Machine-learning estimates, not calculations

surrogate r2SCAN+rVV10 gives P-3m1 Ni2In3(0001) on I41/a CaWO4(001) (remark: this method failed a lab check: work of separation) an ideal work of separation (W_sep) of 0.45 J m-2.

surrogate r2SCAN+rVV10 gives zinc-blende BN(111)B covered by Ca2AsI(0001) an ideal work of separation (W_sep) of 0.35 J m-2.

surrogate r2SCAN+rVV10 gives Ca3WO6(10-1) covered by Pt3Ge(112) (remark: this method failed a lab check: work of separation) an ideal work of separation (W_sep) of 1.45 J m-2.

surrogate r2SCAN+rVV10 predicts that Cu6Sn5(100) covered by Hf3Si2(110) has an ideal work of separation (W_sep) of 3.54 J m-2.

surrogate r2SCAN+rVV10 predicts that Mg2Sn(110) covered by Mo(100) (remark: this method failed a lab check: work of separation) has an ideal work of separation (W_sep) of 2.76 J m-2.

surrogate r2SCAN+rVV10 predicts that CaF2(110) covered by LuMg(110) (remark: this method failed a lab check: work of separation) has an ideal work of separation (W_sep) of 1.16 J m-2.

surrogate r2SCAN+rVV10 predicts that GaAs(100) covered by ScS(100) (remark: this method failed a lab check: work of separation) has an ideal work of separation (W_sep) of 0.84 J m-2.

surrogate r2SCAN+rVV10 gives Pmmn Cu3Sn(100) on P6422 TaSi2(0001) an ideal work of separation (W_sep) of 2.95 J m-2.